Surrogate-model predictions

Calculations on the first-neighbour pair formed by substitutional C on the N site and one Hf atom in place of a host Ga atom in wurtzite GaN with ML-HSE06 yield a binding energy of the complex formed via C_N(-1) + Hf_Ga(+1) → C_N–Hf_Ga(0) of 0.5 eV.
Calculations on P substituting for O as a nearest neighbour of Y occupying one Zr site in monoclinic ZrO2 with surrogate HSE06 (remark: shallow levels aren't counted) yield a +2/+1 charge-state transition energy above the VBM of 2.69 eV.
Calculations on arsenic on the oxygen site next to manganese substituting for germanium in alpha-quartz GeO2 (space group P3121) with ML-HSE06 yield a stabilization energy of the pair in As_O(+1) + Mn_Ge(0) → As_O–Mn_Ge(+1) of 1.47 eV.
With ML-predicted HSE06, we obtain for Si on the O site beside N on the O site in polar orthorhombic HfO2 a binding energy (positive if they attract) (N_O(-1) + Si_O(-2) → N_O–Si_O(-3)) of -0.24 eV.
Calculations on Se on the O sublattice paired with one Se atom in place of a host O atom at nearest-neighbour distance in α-Al2O3 (space group R-3c) with surrogate HSE06 (remark: shallow levels aren't counted) yield a +4/+3 ionization level above the VBM of 0.5 eV.
Calculations on the Cu_Si-P_C complex in 4H-SiC with estimated HSE06 (remark: shallow levels aren't counted) yield a thermodynamic charge transition level (+1/0) from the valence band of 0.15 eV.
Calculations on the +2 state of interstitial Pd atoms in ZnS (space group F-43m) (zinc-blende) with ML-HSE06 yield a migration barrier of 0.84 eV.
Calculations on a single C atom replacing O paired with a vacancy on the Sn sublattice at nearest-neighbour distance in rutile SnO2 with estimated HSE06 (remark: shallow levels aren't counted) yield a 0/-1 ionization level above the VBM of 2.71 eV.